Machine-learning estimates (not simulated directly):

At the ML-DFT-r2SCAN level, La2Pd2GeSi [#99] shows a modulus of rigidity of 31 GPa.